Machine-learning estimates, not calculations

estimated HSE06 predicts that the Li_Mo–O_S center in 2H-molybdenum disulfide (remark: shallow levels aren't counted) has a (-1/-2) level's depth below the conduction band minimum of 0.66 eV.
ML-predicted r²SCAN predicts that P migration by the interstitial mechanism in YOF (R-3m) (rhombohedral, charge +1) has a migration barrier of 1.21 eV.
ML-predicted HSE06 predicts that the Y_Al–Na_i center in sapphire (alumina) has a complex binding energy (Y_Al^{×} + Na_i′ ⇌ (Y_Al-Na_i)′, positive means attraction) of 0.94 eV.
estimated HSE06 gives interstitial Mo (Mo_i) diffusion in ZrO2 (zirconia) (#14) (monoclinic, net charge +4) a migration barrier of 2.24 eV.
ML-estimated HSE06 gives the F_C–Te_Si center in 4H-silicon carbide (#186) a complex binding energy (p-type limit, EF = Ev, positive means attraction) of -1.51 eV.
estimated HSE06 gives the Re_Hf–Li_i center in monoclinic hafnium oxide (#14) a complex binding energy (Re_Hf′ + Li_i^{•} ⇌ (Re_Hf-Li_i)^{×}, positive means attraction) of 0.6 eV.
estimated HSE06 gives interstitial Ga (Ga_i) diffusion in CaF2 (calcium fluoride) (#225) (fluorite-type, triply positive) a migration barrier of 1.83 eV.
ML-predicted HSE06 gives the S_O–Sn_Zn center in wurtzite zinc oxide a complex binding energy (neutral pair from neutral constituents, positive means attraction) of -0.01 eV.
ML-predicted HSE06 gives the C_W–N_Se center in 2H-tungsten diselenide (remark: shallow levels aren't counted) a (-2/-3) level's depth below the conduction band minimum of 0.03 eV.
ML-HSE06 predicts that the Zn_Y–Zn_Y center in cubic yttrium oxide (#206) has a complex binding energy (Zn_Y^{×} + Zn_Y^{•} ⇌ (Zn_Y-Zn_Y)^{•}, positive means attraction) of 1.18 eV.
ML-HSE06 gives the Br_N–Sc_Al center in wurtzite aluminum nitride a complex binding energy (p-type limit, EF = Ev, positive means attraction) of 0.19 eV.
surrogate HSE06 predicts that Zr on Zn's site next to interstitial vanadium (V, which isn't a vacancy) in InGaZnO4 (P2/m) (an ordered alloy) has a complex binding energy (Zr_Zn^{••} + vanadium_i^{×} + e⁻ ⇌ (Zr_Zn-vanadium_i)^{•}, positive means attraction) of 0.48 eV.
estimated r²SCAN predicts that As-vacancy-assisted migration of As-site F in GaAs (gallium arsenide) (#216) (zinc-blende, singly negative) has a migration barrier of 2.32 eV.
ML-predicted HSE06 gives Cl on O's site next to interstitial Ni in Si2N2O (Cmc21) a complex binding energy (neutral pair from neutral constituents, positive means attraction) of 0.79 eV.
ML-HSE06 gives the C_Si–Si_i center in diamond cubic silicon (#227) a complex binding energy (neutral pair from neutral constituents, positive means attraction) of 1.39 eV.
ML-r²SCAN gives Si-vacancy-assisted migration of Si-site Se in CoSi2 (cobalt disilicide) (#225) (fluorite-type) a migration barrier of 1.82 eV.